Surrogate-model predictions

Cmcm ZrSi(111) on Fm-3m Pd(111) | estimated r2SCAN+rVV10 | ideal work of separation: 4.12 J m-2
Cmcm ZrGe2(010) on Fm-3m CeO2(110) | estimated r2SCAN+rVV10 (remark: this method failed a lab check: work of separation) | ideal work of separation: 2.75 J m-2
R-3m AgScO2(0001) on Fm-3m Rb2Se(111) | estimated r2SCAN+rVV10 | ideal work of separation: 1.48 J m-2
Pt2Si(100) on InS(010) | estimated r2SCAN+rVV10 (remark: this method failed a lab check: work of separation) | ideal work of separation: 1.45 J m-2
Zr5Te6(10-10) on Ge2As2Te5(0001) | estimated r2SCAN+rVV10 (remark: this method failed a lab check: work of separation) | ideal work of separation: 0.37 J m-2
Ir3Si(001) on Zr3Te(110) | estimated r2SCAN+rVV10 | ideal work of separation: 5.64 J m-2
MnBi(10-10) on CuGaO2(01-12) | estimated r2SCAN+rVV10 (remark: this method failed a lab check: work of separation) | ideal work of separation: 0.72 J m-2
Pnma Ca2Ge(001) on C2/c Y2SiO5(11-1) | estimated r2SCAN+rVV10 | ideal work of separation: 1.18 J m-2